Machine-learning estimates

Formula	Space group	System	Functional	Electron work function [eV]
Sc₆La₂SiO₃	R-3m	(0001) facet	ML-r2SCAN+rVV10	3.5